Estimated by a model fitted to DFT

Compound & Symmetry & System & Theory & Binding energy (positive if they attract) (Fermi level at the conduction band's bottom) [eV] \\
\hline
monoclinic HfO2 & P21/c & Lu on Hf's site next to interstitial O & ML-HSE06 hybrid DFT & -0.13 \\